Estimated by a model fitted to DFT

1. Im-3m Mo(100) on Pnma Ca2Ge(011): surrogate r2SCAN+rVV10 (remark: this method failed a lab check: work of separation) ideal work of separation (W_sep) 2.13 J/m²
2. film of Pm-3m Ti3AlC(100) on Fm-3m YSb(100): surrogate r2SCAN+rVV10 ideal work of separation (W_sep) 1.63 J/m²
3. P21/m ZrTe3(10-1) on Fm-3m Fe3Al(110): surrogate r2SCAN+rVV10 ideal work of separation (W_sep) 1.91 J/m²
4. film of P-6m2 NbN(10-10) on I4/mcm CuAl2(101): surrogate r2SCAN+rVV10 ideal work of separation (W_sep) 2.42 J/m²
5. Ni(111)/TiSi2(001) (C49 type) interface: surrogate r2SCAN+rVV10 (remark: this method has passed no lab check, and failed one on pairs that react) separation work 4.3 J/m²
6. film of Pm-3n V3Sn(100) on C2/c LiTa3O8(110): surrogate r2SCAN+rVV10 (remark: this method failed a lab check: work of separation) ideal work of separation (W_sep) 1.74 J/m²
7. film of Fm-3m VN(100) on P-3m1 CaMg2Bi2(0001): surrogate r2SCAN+rVV10 (remark: this method failed a lab check: work of separation) ideal work of separation (W_sep) 0.86 J/m²
8. film of I4/mcm Nb5Ge3(211) on Im-3m Li(110): surrogate r2SCAN+rVV10 ideal work of separation (W_sep) 2.03 J/m²
9. Pm-3m CoGa(110) on I-42m Cu2CdSiTe4(001): surrogate r2SCAN+rVV10 (remark: this method failed a lab check: work of separation) ideal work of separation (W_sep) 0.98 J/m²
10. Fm-3m TaN(100) on P6/mmm VB2(10-12): surrogate r2SCAN+rVV10 ideal work of separation (W_sep) 4.38 J/m²
11. film of P-62m TaN(10-10) on Fm-3m HfB12(111): surrogate r2SCAN+rVV10 ideal work of separation (W_sep) 5.05 J/m²
12. film of P-3m1 SiTe2(01-11) on P42/mnm ZnF2(100): surrogate r2SCAN+rVV10 (remark: this method failed a lab check: work of separation) ideal work of separation (W_sep) 0.28 J/m²
13. film of P63/mmc Lu(10-10) on P212121 BaGeO3(001): surrogate r2SCAN+rVV10 (remark: this method failed a lab check: work of separation) ideal work of separation (W_sep) 1.53 J/m²
14. Pm-3m AuZn(110) on Fm-3m NaF(100): surrogate r2SCAN+rVV10 (remark: this method failed a lab check: work of separation) ideal work of separation (W_sep) 0.43 J/m²
15. film of I4/mcm AgAuF4(100) on F-43m AlAs(100): surrogate r2SCAN+rVV10 ideal work of separation (W_sep) 3.75 J/m²
16. film of P43212 ZnP2(001) on F-43m BN(100): surrogate r2SCAN+rVV10 ideal work of separation (W_sep) 1.38 J/m²